Estimates, from a fitted model

For each compound: ML-estimated isotropic shear modulus [gigapascals]; ML-estimated highest phonon frequency [wavenumbers]
NbVW is 67 316
LaSnBr₇ is 7.7 224
NbPt (Im3̄m, no. 229) is 123 202
Ce₀.₉₇La₀.₀₃Sc₀.₈₈Sb is 32.4 202
Sr₂TiCO₆ is 60 1387
Mn₂TlB₂ is 70 726
Mg₂Si₀.₂₆₄Ge₀.₁₇₆Sn₀.₅₅Bi₀.₀₁ is 38.3 271
Hf₃SiC₂ (P6₃/mmc, no. 194) is 134 648
DySi₀.₁₆B₂C₁.₈₄ is 104 1353
TeO₂.₄₃F₀.₅₇ is 36.0 881
Cl₁.₈₈I₀.₁₂O₇ is 6.7 1406
Lu₀.₉Sc₀.₁I₃ (R3̄, no. 148) is 9.0 196
Pm₂S₃ (promethium sesquisulfide) is 38.9 314
MgSiGe is 32.7 356
Ti3GaCN is 129 667
ZrTi₂ is 36.1 223